# ML estimates

[ML-r²SCAN+rVV10] InB3S6 [P312]: formation energy from the elements = -0.5 eV/atom
[ML-r²SCAN+U] Sr3SnOSe4 [Cmcm]: bulk modulus B = 40 GPa
[ML-r²SCAN+rVV10] monoclinic CdCaLi4Si2Se8 [C2/m, #12]: bulk modulus B = 37 GPa
[ML-HSE06, on the structure from r²SCAN+U] monoclinic La3SiO2N3 [P2_1/m, #11]: clamped-ion dielectric permittivity ε(∞) = 5.6